| Crystal | Space group | Method | Fermi velocity v_F (rms) [×10⁵ m/s] |
|---|---|---|---|
| Ru2Sr2Ge2N | P3m1 | ML-r²SCAN | 4.7 |